Properties predicted by machine learning for possibly hypothetical materials (not first-principles results).

We ran ML-r2SCAN+rVV10 on amorphous titanium aluminum oxide (Ti0.55Al0.45O1.775) (remark: a learned potential made the glass) and found that its Young's modulus is 142 GPa.
When Sr4NS (space group C2/m, monoclinic) is calculated with ML-DFT-HSE06, the predicted bandgap energy is 0.00 eV.
We ran ML-r2SCAN+rVV10 on SnAsSe4 (space group C2/m, monoclinic) (remark: without LO-TO splitting) and found that its top zone-centre optical mode is 255 cm⁻¹.
When Mg2ZnTe3 (space group P6_3/mcm, hexagonal) (temp. 300 K) is calculated with ML-DFT-r2SCAN, the k_L (no isotope scattering) is 1.53 W/(m·K).
We ran ML-r2SCAN on a learned potential's paths on Ca migration by the vacancy mechanism in Ca5Co3 (space group I4/mcm) (path: the easiest) and found that its migration barrier E_m is 0.30 eV.
When CaAlCo8P2Ir (space group R-3) is calculated with ML-DFT-r2SCAN, the ħω_p is 2.29 eV.
When monolayer MoSe2 on Zn(10-10) is calculated with ML-r2SCAN+rVV10, the unrelaxed W_sep is 0.43 J/m².
We ran ML-r2SCAN+rVV10 on Rb4CaCl6 (space group P2_1/c, monoclinic) and found that its average electron effective mass is 0.45 m0.
We ran ML-DFT-r2SCAN on a WGe2/β-Ga2O3(100) Schottky junction and found that its interface energy is 1.90 J/m².
When Sc5Al3Ga5Co6Sn (space group P3m1, trigonal) is calculated with ML-DFT-r2SCAN, the compression modulus is 108 GPa.
When amorphous silicon zirconium tellurium boron oxide (Si0.58Zr0.25Te0.09B0.08O1.96) is calculated with ML-r2SCAN+rVV10 (remark: a learned potential made the glass), the mass density (ρ) is 3.21 g/cm³.
We ran ML-DFT-HSE06 on the (101) facet of LaInO3 (lanthanum indium oxide) (space group Pnma, orthorhombic) (from the bulk band edges) and found that its ionization potential (IP) is 5.96 eV.
We ran ML-DFT-r2SCAN on amorphous Ge-S-In-Se (28 at.% S, 15 at.% In and 14 at.% Se, balance Ge) (remark: a learned potential made the glass) and found that its low-frequency dielectric constant is 24.4.
We ran ML-DFT-r2SCAN on the (110) facet of CaRhTeO6 (space group I-42m, tetragonal) (from the bulk band edges) and found that its ionization potential (IP) is 6.04 eV.
When Zn4Sn4SbAsP4 (space group P6/mmm) is calculated with ML-r2SCAN+rVV10, the predicted bandgap energy is 0.00 eV.
We ran ML-DFT-r2SCAN on a TiNi2Ga/BeTe(110) Schottky junction and found that its interface energy is 0.75 J/m².